Machine-learning estimates, not calculations

Q: What does ML-predicted r2SCAN+rVV10 give for cubic LaMg2 (111) grown on rock-salt HgPo (110)?
A: The separation work is 2.42 J m-2.

Task: estimate the ML-predicted r2SCAN+rVV10 result for tetragonal SrGa4 (101) grown on hexagonal BaAg5 (10-10).
Answer: separation work 1.95 J m-2